Surrogate-model predictions

Formula & Space group & System & Theory & Remark & Result \\
\hline
α-Al2O3 & - & Si occupying one Al site and the Ta-on-Al substitution on neighbouring sites & surrogate HSE06 & - & binding energy when E_F lies at mid-gap -0.71 eV \\
tetragonal SrTiO3 & I4/mcm & nearest-neighbor pair of a K atom at an interstitial site and P in place of one O atom & surrogate HSE06 & - & Fermi-level-dependent binding energy at the host's own trapped hole's level -0.12 eV \\
bulk 2H-MoS2 & - & Sc on Mo's site next to Sr on Mo's site & ML-HSE06 & - & binding energy when E_F lies at mid-gap 0.22 eV \\
w-AlN & - & Na atom at an interstitial site beside substitutional Ti on the Al sublattice & ML-HSE06 & - & binding energy (positive if they attract) (between neutral defects) 1.79 eV \\
GaN & - & interstitially diffusing Au in charge state -1, wurtzite & ML-estimated HSE06 & - & migration barrier 1 eV \\
AlAs & - & mobile interstitial Co carrying total charge +2, zinc-blende & ML-estimated HSE06 & - & long-range migration barrier 0.71 eV \\
GaAs & F-43m & P hopping via vacancies, zinc-blende, on As's site, paired with a vacancy of As, charge -2 & ML-r2SCAN & - & kinetic barrier to long-range diffusion 2.54 eV \\
β-Si3N4 & - & one Ca atom in place of a host Si atom next to the Te_N substitutional defect & estimated HSE06 & shallow levels aren't counted & position of the +3/+1 level above the VBM 0.71 eV \\